Q: What does ML-DFT-r2SCAN give for cubic Ta6Zn23Ge in #225?
A: The states at the Fermi level is 0.274 per eV per atom.

Task: estimate the ML-DFT-r2SCAN result for rhombohedral PuAu4Zn2Sc in #166.
Answer: states at the Fermi level 0.580 per eV per atom

Q: What does ML-DFT-r2SCAN give for orthorhombic Ba5Al2Sb in #69?
A: The states at the Fermi level is 0.471 per eV per atom.

Task: estimate the ML-DFT-r2SCAN result for tetragonal Sr2Pd4In3Ge in #115.
Answer: states at the Fermi level 0.467 per eV per atom

Task: estimate the ML-DFT-r2SCAN result for orthorhombic ScTi5Sb6 in #63.
Answer: states at the Fermi level 0.549 per eV per atom

Q: What does ML-DFT-r2SCAN give for monoclinic CrSb2 in #12?
A: The states at the Fermi level is 0.360 per eV per atom.

Task: estimate the ML-DFT-r2SCAN result for La4Pd12Pt in Im-3m.
Answer: states at the Fermi level 0.210 per eV per atom

Q: What does ML-DFT-r2SCAN give for Ca3IrPd3 in Cmcm?
A: The states at the Fermi level is 0.446 per eV per atom.

Q: What does ML-DFT-r2SCAN give for cubic Pt6TaO8 in #225?
A: The states at the Fermi level is 0.282 per eV per atom.

Q: What does ML-DFT-r2SCAN give for orthorhombic Hf3LaN in #71?
A: The states at the Fermi level is 0.74 per eV per atom.

Q: What does ML-DFT-r2SCAN give for orthorhombic Ba2Ag3Zn in #69?
A: The states at the Fermi level is 0.607 per eV per atom.

Task: estimate the ML-DFT-r2SCAN result for orthorhombic VAs2B2 in #36.
Answer: states at the Fermi level 0.175 per eV per atom